Ni2CeRuCl12 (P2/c) was studied in ML-r2SCAN+U+rVV10, where its mass per unit volume equals 3.35 g/cc. Ag5In2Ge (I4/mmm) was studied in ML-DFT (PBEsol), where its mass per unit volume equals 9.6 g/cc. Within ML-r2SCAN meta-GGA, Y8Se4ClO4F7 (P-1) is found to have a mass per unit volume of 5.13 g/cc. Within ML-r2SCAN meta-GGA, Rb2Na3Mn3IO12 (C2/m) is found to have a mass per unit volume of 3.57 g/cc. Within ML-r2SCAN+U+rVV10, CsCu3O2 (R-3m) is found to have a mass per unit volume of 4.86 g/cc. Within ML-r2SCAN+U, Rb5Tl3Sr8Cr12O48 (R3) is found to have a mass per unit volume of 4.19 g/cc. BaIn2 (Imma) was studied in ML-r2SCAN meta-GGA, where its mass per unit volume equals 6.29 g/cc. Within ML-vdW-DF-cx, La2Te3 (P-3m1) is found to have a mass per unit volume of 6.02 g/cc.